Task: estimate the ML-DFT-r2SCAN result for non-crystalline 28.5In2O3·54ZnO·17.5Ga2O3 (remark: a learned potential made the glass).
Answer: static dielectric constant 14